Surrogate-model predictions

According to estimated r2SCAN+rVV10, a film of Bi(0001) on LaCuO<sub>2</sub>(01-12) (remark: this method failed a lab check: work of separation) has a work of separation of 0.45 J/m^2.
At the estimated r2SCAN+rVV10 level, a film of LaMg(110) on Ta<sub>2</sub>GaC(0001) shows a work of separation of 3.07 J/m^2.
At the estimated r2SCAN+rVV10 level, P6/mmm TaB2(10-11) on Pm-3m YZn(111) shows a work of separation of 2.84 J/m^2.
According to estimated r2SCAN+rVV10, a film of ZrTe<sub>2</sub>(0001) on Pd<sub>2</sub>B(110) has a work of separation of 1.11 J/m^2.
At the estimated r2SCAN+rVV10 level, a film of Sc<sub>3</sub>InN(100) on RuO<sub>2</sub>(101) shows a work of separation of 4.6 J/m^2.
According to estimated r2SCAN+rVV10, a film of Li<sub>2</sub>S(111) on Ge(111) has a work of separation of 0.5 J/m^2.
According to estimated r2SCAN+rVV10, a film of TiRe(100) on Sr<sub>2</sub>Si(001) (remark: this method failed a lab check: work of separation) has a work of separation of 2.67 J/m^2.
According to estimated r2SCAN+rVV10, Pm-3m LaPd3(100) on Pbcn Rh2S3(010) (remark: this method failed a lab check: work of separation) has a work of separation of 2.5 J/m^2.